Output of a DFT surrogate for materials that may not exist

| Compound | Space group | System | Functional | Remark | Result |
|---|---|---|---|---|---|
| SnRh5La | P6_3/mmc | neutral Rh vacancy (V(Rh)), Rh-rich | ML-r²SCAN | - | E_f 0.50 eV |
| non-crystalline Si0.8B0.1La0.1O0.602N0.866 | - | - | ML-r2SCAN+rVV10 | a learned potential made the glass | formation energy E_f -1.83 eV per atom |
| (131)-oriented Hf4GeN2 surface | Cmcm | - | ML-r²SCAN | - | surface energy 1.84 J/m^2 |
| SrLiAs | P-6m2 | Ge substituting for As (Ge(As)) | ML-r2SCAN+rVV10 with HSE06 band edges | further charges may be stable | trap level E_t − E_v (0/−1) 0.52 eV |